Machine-learning estimates, not calculations

| compound | functional | remark | work of separation [J/m²] |
|---|---|---|---|
| Ia-3 Pr2O3(110) on Fd-3m Si(110) | ML-estimated r2SCAN+rVV10 | - | 2.03 |
| film of CoB(110) [Pnma] on CaMoO4(101) [I41/a] | ML-estimated r2SCAN+rVV10 | this method failed a lab check: work of separation | 1.2 |
| P4/mbm YB4(100) on P21/m MoTe2(001) | ML-estimated r2SCAN+rVV10 | - | 0.98 |
| film of Ag2SiO3(001) [P212121] on Sb2Te2Se(0001) [R-3m] | ML-estimated r2SCAN+rVV10 | - | 0.54 |